Machine-learning estimates, not calculations

Within estimated r2SCAN+rVV10, a film of tantalum dioxide (100) on neodymium gallate (110) (remark: this method failed a lab check: work of separation) is found to have a separation work of 1.69 J/m^2. Within estimated r2SCAN+rVV10, a film of tantalum disilicide (10-11) on Pt2Te3(0001) is found to have a separation work of 1.05 J/m^2. a film of tungsten carbide (10-11) on niobium phosphide (101) was studied in estimated r2SCAN+rVV10, where its separation work equals 3.75 J/m^2. a film of silver chloride (100) on cubic cadmium selenide (100) was studied in estimated r2SCAN+rVV10, where its separation work equals 0.58 J/m^2. F-43m AlP(110) on P21/c Ca3WO6(001) was studied in estimated r2SCAN+rVV10, where its separation work equals 1.67 J/m^2. Within estimated r2SCAN+rVV10, a film of vanadium monoboride (111) on arsenic telluride (100) (remark: this method failed a lab check: work of separation) is found to have a separation work of 1.21 J/m^2. a film of ruthenium(10-10) on chromium aluminum carbide (10-10) was studied in estimated r2SCAN+rVV10, where its separation work equals 3.77 J/m^2. a film of YGe3(001) on Ru5Si3(010) was studied in estimated r2SCAN+rVV10, where its separation work equals 3.15 J/m^2. a film of Nb2AlC(0001) on hafnium pentatelluride (021) was studied in estimated r2SCAN+rVV10, where its separation work equals 2.66 J/m^2. Within estimated r2SCAN+rVV10, a film of platinum(100) on tellurium trioxide (01-12) (remark: this method failed a lab check: work of separation) is found to have a separation work of 2.38 J/m^2. a film of cobalt monoboride (001) on AgCu2PS4(010) was studied in estimated r2SCAN+rVV10 (remark: this method failed a lab check: work of separation), where its separation work equals 1.82 J/m^2. Within estimated r2SCAN+rVV10, a film of copper(100) on dicalcium silicide (011) (remark: this method failed a lab check: work of separation) is found to have a separation work of 1.9 J/m^2. Within estimated r2SCAN+rVV10, a film of vanadium aluminum carbide (0001) on hexagonal lanthanum(0001) is found to have a separation work of 3.14 J/m^2. a film of IrGe(011) on zirconium disilicide (010) was studied in estimated r2SCAN+rVV10, where its separation work equals 3.43 J/m^2. Within estimated r2SCAN+rVV10, a film of trigonal silicon nitride (10-10) on HgCdTe2(100) [zincblende (110)] is found to have a separation work of 0.9 J/m^2. Fm-3m TiN(100) on Im-3m Na(110) was studied in estimated r2SCAN+rVV10, where its separation work equals 0.49 J/m^2.